Surrogate-model predictions

Calculations on Cu3Au (111) on an YAlO3 (001) substrate with estimated r²SCAN+rVV10 (remark: this method failed a lab check: a work of adhesion's change between two substrates) yield an ideal work of separation of 1.06 J/m2.

Calculations on Pm-3m ScPd3(100) on R-3 Pd20Te7(01-12) with estimated r²SCAN+rVV10 yield an ideal work of separation of 3.25 J/m2.

Calculations on cubic Ta (110) grown on cubic NiSi2 (110) with estimated r²SCAN+rVV10 yield an ideal work of separation of 4.14 J/m2.

Calculations on tetragonal CaCrO4 (100) grown on tetragonal ZrO2 (101) with estimated r²SCAN+rVV10 yield an ideal work of separation of 1.09 J/m2.

With estimated r²SCAN+rVV10, we obtain for orthorhombic TiGe2 (111) grown on orthorhombic Ti3B4 (001) an ideal work of separation of 3.06 J/m2.

With estimated r²SCAN+rVV10, we obtain for Imm2 Cu2SnTe3(010) on P21/m Ta2Se3(10-1) an ideal work of separation of 0.31 J/m2.

Calculations on monoclinic Cu6Sn5 (001) grown on monoclinic TaAs2 (20-1) with estimated r²SCAN+rVV10 yield an ideal work of separation of 1.74 J/m2.

Calculations on orthorhombic ZrSi (111) grown on hexagonal PdTe (10-11) with estimated r²SCAN+rVV10 yield an ideal work of separation of 2.06 J/m2.

With estimated r²SCAN+rVV10, we obtain for Pb (001) on a HfSiO4 (100) substrate (remark: this method failed a lab check: a work of adhesion's change between two substrates) an ideal work of separation of 0.42 J/m2.

Calculations on orthorhombic SrNbO3 (010) grown on orthorhombic SrZrO3 (010) with estimated r²SCAN+rVV10 (remark: this method failed a lab check: work of separation) yield an ideal work of separation of 2.85 J/m2.

With estimated r²SCAN+rVV10, we obtain for Ir (001) on a zinc blende-type SiC (110) substrate (remark: this method failed its lab check) an ideal work of separation of 4.43 J/m2.

With estimated r²SCAN+rVV10, we obtain for cubic NbIr3 (100) grown on cubic ZrW2 (100) an ideal work of separation of 6.34 J/m2.

Calculations on CuPd (110) on a LaB6 (111) substrate with estimated r²SCAN+rVV10 (remark: this method has passed no lab check, and failed one on pairs that react) yield an ideal work of separation of 2.36 J/m2.

With estimated r²SCAN+rVV10, we obtain for P21/c La2Si2O7(011) on Cmc21 Bi2SiO5(110) an ideal work of separation of 1.61 J/m2.

Calculations on orthorhombic PtGe (001) grown on tetragonal Cu2CdSiTe4 (103) with estimated r²SCAN+rVV10 (remark: this method failed a lab check: work of separation) yield an ideal work of separation of 1.06 J/m2.

With estimated r²SCAN+rVV10, we obtain for cubic CdO (100) grown on monoclinic NdPO4 (001) an ideal work of separation of 0.77 J/m2.